ML-HSE gives AsCu3O6Zn2 (R-3c) a predicted Eg of 2.01 eV.
ML-r2SCAN+rVV10 gives melt-quenched amorphous 56.1MgO–22.3In2O3–21.6Ga2O3 (mol%) (remark: a learned potential made the glass) a formation energy relative to the pure elements of -2.22 eV per atom.